Machine-learning estimates, not calculations

Calculations on Al on Ge's site next to Sn on Ge's site in alpha-quartz GeO2 (space group P3121) with ML-HSE06 yield a binding energy of the +1 complex of 0.23 eV. With ML-HSE06, we obtain for a complex of Mg replacing a C atom and N substituting for C in 3C-SiC an equilibrium binding energy at mid-gap of 0.83 eV. With surrogate HSE06, we obtain for the S_N-W_Al pair in wurtzite AlN (space group P63mc) a stabilization energy of the pair in S_N(+1) + W_Al(0) → S_N–W_Al(+1) of 0.64 eV. Calculations on Ba at a site normally held by Zr next to Re occupying one Zr site in ZrSiO4 (space group I41/amd) with ML-HSE06 yield a binding energy for all-neutral constituents of 5.22 eV. With ML-estimated HSE06, we obtain for O replacing a Si atom next to interstitial Fe in diamond cubic Si (space group Fd-3m) a binding energy with the Fermi level at mid-gap of 1.41 eV. Calculations on Ca at a Si site paired with a Li_Si substitution in α-quartz SiO2 with ML-predicted HSE06 yield a binding energy, neutral complex from neutral partners of 4.09 eV. Calculations on one Zr atom in place of a host Mg atom adjacent to F occupying one O site in rock-salt MgO with ML-HSE06 yield a binding energy (positive if they attract) (between neutral defects) of 0.73 eV. Calculations on indium at an aluminum site paired with a Si_O substitution in rhombohedral LaAlO3 with estimated HSE06 yield a binding energy of the neutral pair of 0.29 eV. With estimated HSE06, we obtain for Be on Ga's site next to interstitial Ga in wurtzite GaN a fixed-charge binding energy for Be_Ga(-1) + Ga_i(+1) → Be_Ga–Ga_i(0) of 2.3 eV. With ML-estimated HSE06, we obtain for interstitial C next to interstitial K in B3 AlAs a Fermi-level-dependent binding energy at the valence band's top of -0.24 eV. Calculations on B replacing a Zr atom next to an O_i interstitial in baddeleyite (ZrO2) with ML-predicted HSE06 yield a E_B (neutral) of 1.3 eV. Calculations on Zn replacing a W atom next to a W vacancy in 2H-WSe2 with ML-HSE06 yield a binding energy (positive if they attract) (Zn_W(-1) + v_W(-1) → Zn_W–v_W(-2)) of 1.08 eV. Calculations on one Li atom in place of a host Ga atom next to a single O interstitial in β-Ga2O3 with ML-HSE06 yield a neutral-state association energy of 2.1 eV. With ML-predicted HSE06, we obtain for Y on Mo's site next to a vacancy of S in 2H-MoS2 (space group P63/mmc) a binding energy at E_F = the valence band's top of 0.61 eV. Calculations on the nearest-neighbour configuration of an interstitial Cu atom and substitutional P on the Hf site in m-HfO2 with estimated HSE06 yield a binding energy (positive if they attract) (P_Hf(-1) + Cu_i(+1) → P_Hf–Cu_i(0)) of 1.62 eV. With ML-HSE06, we obtain for the C_S-Be_i pair in zinc-blende ZnS a binding energy when E_F lies at the valence band's top of 0.24 eV. With ML-predicted HSE06, we obtain for Mg on the W site paired with a vacancy on the S site in 2H-WS2 a binding energy (positive if they attract) (Mg_W(-3) + v_S(0) → Mg_W–v_S(-3)) of 0.62 eV. With surrogate HSE06, we obtain for interstitial Be next to interstitial K in rutile SnO2 a pair binding energy at total charge +3 of -0.54 eV. Calculations on Fe on Ga's site next to Mg on Ga's site in zinc-blende GaAs with ML-HSE06 yield a neutral complex dissociation energy of 0.2 eV. With ML-predicted HSE06, we obtain for the As_O-In_Sn complex in α-SnO (space group P4/nmm) a binding energy (positive if they attract) (As_O(-1) + In_Sn(-1) + 2 h⁺ → As_O–In_Sn(0)) of 0.48 eV. Calculations on a tin atom occupying a germanium site paired with an extra, interstitial fluorine atom in germanium with estimated HSE06 yield a binding energy (positive if they attract) (Sn_Ge(0) + F_i(+1) → Sn_Ge–F_i(+1)) of -0.02 eV. Calculations on La on Cd's site next to Na on Cd's site in zinc-blende CdTe (space group F-43m) with ML-HSE06 yield a binding energy when E_F lies at mid-gap of 0.29 eV. Calculations on B at a Ti site paired with Ga replacing a Ti atom in rutile TiO2 with ML-predicted HSE06 yield an association energy for B_Ti(+1) + Ga_Ti(-1) → B_Ti–Ga_Ti(0) of 0.61 eV. Calculations on a complex of Cl at an O site and a Sn_Si substitution in sinoite (Si2N2O) with surrogate HSE06 yield a E_B (neutral) of 1.34 eV.